crystal, space group, case, method, remark, result
LaZnCuPt8N17, P4/nmm, -, ML-r²SCAN, -, bulk modulus 234 GPa
monolayer GeS on Cr(110), -, -, ML-r2SCAN+rVV10 with HSE06 band edges, this method failed a lab check, electron barrier 1.2 eV
BaCr2Te4, Pmmn, "Te-on-Ba antisite, in the growth limit that most favours this defect", ML-r2SCAN with HSE06 band edges, further charges may be stable, formation energy with Fermi level in mid gap 1.1 eV
BaIrSn3, I4mm, -, ML-PBEsol+SOC, -, phonon-limited resistivity at 300 K 28 μΩ cm
BaMnF6, P-1, -, ML-r²SCAN, -, mean electron mass 6 m_e
amorphous Sb31S64Se5, -, -, ML-r²SCAN, a learned potential made the glass, static dielectric constant 18
Ta2Se/monolayer α-In2Se3 (octahedral In down) junction, -, -, ML-r2SCAN+rVV10, -, unrelaxed work of separation 0.4 J/m²
Sr3Al3Ge2AsO14, P321, -, ML-r²SCAN, -, energy of formation -2.7 eV/atom
Ru(0001) on a B-terminated CuAl2-structured Mo2B(001) substrate, -, -, ML-r2SCAN+rVV10, this method failed a lab check, work of separation 5.2 J/m²
amorphous Si0.75Hf0.25O0.86N0.76, -, -, ML-r2SCAN with HSE06's shift, a learned potential made the glass; this method failed a lab check, estimated Tauc gap 4.2 eV
C10H20N2O2, P-1, -, ML-HSE, -, estimated band gap 6.2 eV
ordered Mg0.8Cd0.2S, I-4m2, Al incorporated on the Mg sublattice, ML-DD-RSH-CAM, further charges may be stable, transition level above valence band (+1/0) 4.6 eV
La2RuSi, Amm2, (010) facet, ML-r2SCAN+rVV10, -, surface energy 0.9 J/m2
BaAcYO3, I4/mmm, (103) facet, ML-r2SCAN+rVV10, -, surface energy 0.8 J/m2
NdIr2, Fd-3m, "neutral Ir-site vacancy, Ir-rich", ML-r²SCAN, -, defect formation energy 2.3 eV
bilayer SiAsSe, -, -, ML-r2SCAN+rVV10, this method failed a lab check, work of separation 0.26 J/m²